The following values are all machine-learning estimates of the named functional's results, rather than calculations or measurements. Some random noise has been added.

For the binding energy of the complex (positive if bound) for neutral pair from neutral constituents of Y at the Zn position paired with W in an interstitial position in zinc-blende ZnSe (F-43m), ML-hybrid DFT (HSE06) yields about 0.9 eV.
Question: For interstitial O next to interstitial Zr in hexagonal La2O3 (P-3m1), what is the association energy (positive = bound) for neutral defects in ML-hybrid DFT (HSE06)? Answer: about 4.4 eV.
The ML-r2SCAN+rVV10 number for the relaxed film-substrate work of separation of Pd(111) on Mo2C(101) (ζ-Fe2N type) with 8.3e14 atoms/cm² of fluorine trapped beneath the film (remark: this method has passed no lab check, and failed one on pairs that react) is 0.9 J/m^2.
The entry for the interface between Sn(100) and Ta-terminated Ta2N(0001) (ε-Fe2N type) containing sulfur impurities at 1.1e15 cm⁻² (remark: this method has passed no lab check, and failed one on pairs that react) records the ML-r2SCAN+rVV10 work of separation (relaxed, with the impurity staying on whichever surface gives the lower energy) as 0.6 J/m^2.
As for tin-site phosphorus complexed with tin-site beryllium in cassiterite (SnO₂), the binding energy (energy cost of separating the pair) for neutral defects with ML-hybrid DFT (HSE06) comes out at about 3.1 eV.
If ML-hybrid DFT (HSE06) is used for Cu on Si's site next to Zr on Ge's site in zinc-blende SiGe (F-43m, an ordered alloy), the resulting pair binding energy (neutral pair from neutral constituents, > 0 is attractive) is 1.8 eV.
The ML-DFT (r2SCAN) result for the interfacial work of separation of an interface holding 5.6 atoms of fluorine per square nanometre between Bi(0001) and Mo-terminated MoB2(0001) (rhombohedral MoB2 type) (remark: not checked against measurements) is 0.65 J/m^2.
Within the ML-hybrid DFT (HSE06) approximation, the complex binding energy (neutral defects, > 0 is attractive) for Cl on Te's site next to interstitial Li in ZnTe (F-43m) takes the value 0.7 eV.
This section concerns a dopant-vacancy complex of composition BSbV in germanium, whose cluster binding energy (isolated neutral vacancy and dopants minus the neutral cluster) in ML-hybrid DFT (HSE06) is 1.49 eV.
